| Formula | Space group | Case | Method | Remark | Result |
|---|---|---|---|---|---|
| cubic Ca3BeTe4 | #215 | point defect Va(Be), growth conditions most conducive to defect formation | ML-r2SCAN+rVV10 with HSE06 band edges | further charges may be stable | formation energy in the +2 charge state with the Fermi level at the valence band maximum 0.96 eV |
| ScMnCo | P63/mmc | - | ML-r²SCAN | - | Re(ε) at 633 nm 1.2 |
| orthorhombic LaCrO4 | #63 | - | ML-r2SCAN+U shifted to the HSE06 gap | - | Δn(λ → ∞) 0.113 |
| tetragonal ZrNbMo6 | #123 | - | ML-r²SCAN | probably metallic, and in good metals electrons carry most of the heat | minimum lattice thermal conductivity 1.05 W/m-K |
| rhombohedral Sr2LaRh | #160 | - | ML-r²SCAN | - | N(EF) including spin-orbit coupling 0.564 per eV per atom |
| hexagonal Mo2Rh15Pd | #187 | - | ML-r²SCAN | - | unscreened free-electron (Drude) plasma energy 4.86 eV |
| SrEuGa4Cu6 | P4/mmm | - | ML-r²SCAN | - | ρ 7.24 g/cc |
| rhombohedral CaSiF6 | #166 | (10-10) face | ML-r²SCAN | - | filled surface-state level above Ev 0.463 eV |